Output of a DFT surrogate for possibly hypothetical materials:

ML-r²SCAN+rVV10 gives a-Ta36Ag18Te46 (remark: a learned potential made the glass) a formation energy E_f of -0.07 eV atom⁻¹.

ML-r²SCAN gives a-Ga54N46 (remark: a learned potential made the glass) a formation energy E_f of -0.58 eV atom⁻¹.